Properties predicted by machine learning (not first-principles results):

Al0.5Ga0.5As0.25Sb0.75/InAlSb (In content 6.25%) on a (001) In0.875Al0.125As substrate by ML-HSE06 + spin-orbit coupling (remark: this method failed a lab check) -> CBO (second layer relative to the first layer) 0.04 eV
Sm2Cu3Rh4S9 [Pmmn] by ML-DFT (r2SCAN) -> bulk modulus K 112 GPa